## hexagonal AuSn (0001) with a cubic Ba3SnO (111) overlayer, lattice match 2
ML-r²SCAN+rVV10 results
junction contact potential: -1.95 eV

## hexagonal Ru (0001) with a rhombohedral Zr3O (0001) overlayer, lattice match 2
ML-r²SCAN+rVV10 results
junction contact potential: -0.77 eV

## bcc W (110) with a rhombohedral SrSn2As2 (0001) overlayer
ML-r²SCAN+rVV10 results
junction contact potential: -1.17 eV

## hexagonal WC (10-11) with a cubic YIr2 (111) overlayer, lattice match 4
ML-r²SCAN+rVV10 results
junction contact potential: -0.69 eV

## hexagonal La (0001) with a trigonal TiTe2 (0001) overlayer
ML-r²SCAN+rVV10 results
junction contact potential: 1.74 eV

## HfTe (110) (Pm-3m) with a cubic Ir (110) overlayer, lattice match 3
ML-r²SCAN+rVV10 results
junction contact potential: 1.40 eV

## Heusler Co2FeSi (100) with a cubic LaH2 (111) overlayer, lattice match 3
ML-r²SCAN+rVV10 results
junction contact potential: -1.78 eV

## TiSi2 (021) (Cmcm) with a TiSi2 (010) (Cmcm) overlayer
ML-r²SCAN+rVV10 results
junction contact potential: -0.84 eV

## 1T'-MoTe2 (001) with a cubic CoGa (110) overlayer
ML-r²SCAN+rVV10 results
junction contact potential: 0.26 eV

## Fm-3m ScAs(100) on Fm-3m Pt(111)
ML-r²SCAN+rVV10 results
junction contact potential: -1.50 eV

## rock-salt HgPo (110) with a hexagonal Hf (0001) overlayer
ML-r²SCAN+rVV10 results
junction contact potential: -0.08 eV

## P63/mmc Ti3Al(0001) on Pm-3m ScAl3(110)
ML-r²SCAN+rVV10 results
junction contact potential: 0.34 eV

## orthorhombic MoP2 (010) with a tetragonal Sn (100) overlayer
ML-r²SCAN+rVV10 results
junction contact potential: -0.91 eV

## hexagonal Co (0001) with an orthorhombic PtSi (011) overlayer
ML-r²SCAN+rVV10 results
junction contact potential: -0.01 eV

## δ-Ni2Si (101) with a hexagonal WC (10-10) overlayer
ML-r²SCAN+rVV10 results
junction contact potential: 0.48 eV

## I41md NbP(103) on P213 PtAl(100)
ML-r²SCAN+rVV10 results
junction contact potential: 0.41 eV

## cubic LuMg (100) with a hexagonal Ho (0001) overlayer
ML-r²SCAN+rVV10 results
junction contact potential: 0.05 eV

## LaMn2 (111) (Fd-3m) with a hexagonal NbAu2 (10-10) overlayer
ML-r²SCAN+rVV10 results
junction contact potential: 1.42 eV

## Fddd TiGe2(010) on Fm-3m Co2FeAl(100)
ML-r²SCAN+rVV10 results
junction contact potential: 0.43 eV

## orthorhombic TiGe2 (010) with an orthorhombic LaRh (010) overlayer
ML-r²SCAN+rVV10 results
junction contact potential: -1.82 eV

## Fm-3m Pd(111) on Fm-3m Co2MnGe(100), fit 4
ML-r²SCAN+rVV10 results
junction contact potential: 1.09 eV

## orthorhombic Ag3Sn (001) with a hexagonal Pm (0001) overlayer
ML-r²SCAN+rVV10 results
junction contact potential: -1.05 eV

## hexagonal ZrB2 (0001) with a fcc Ag (111) overlayer
ML-r²SCAN+rVV10 results
junction contact potential: -0.44 eV

## hexagonal TaS2 (0001) with a pyrite CoS2 (100) overlayer
ML-r²SCAN+rVV10 results
junction contact potential: -1.39 eV

## fcc Au (111) with a hexagonal VB2 (10-11) overlayer
ML-r²SCAN+rVV10 results
junction contact potential: -0.46 eV

## bcc Cr (110) with a cubic CoGa (110) overlayer
ML-r²SCAN+rVV10 results
junction contact potential: 0.14 eV

## fcc Cu (111) with a trigonal TiTe2 (0001) overlayer, lattice match 4
ML-r²SCAN+rVV10 results
junction contact potential: 0.11 eV

## hexagonal Ru (10-10) with a bcc Li (100) overlayer
ML-r²SCAN+rVV10 results
junction contact potential: -1.83 eV

## trigonal PtSe2 (0001) with a hexagonal Co (0001) overlayer, lattice match 2
ML-r²SCAN+rVV10 results
junction contact potential: 0.12 eV

## hexagonal TiB2 (0001) with a rhombohedral SrSn2As2 (0001) overlayer
ML-r²SCAN+rVV10 results
junction contact potential: -1.33 eV

## I4/mmm Pt2Si(101) on Pm-3m LaSn3(110)
ML-r²SCAN+rVV10 results
junction contact potential: 1.35 eV

## Fm-3m TiC(100) on Pm-3m HoRh(110), fit 2
ML-r²SCAN+rVV10 results
junction contact potential: 0.80 eV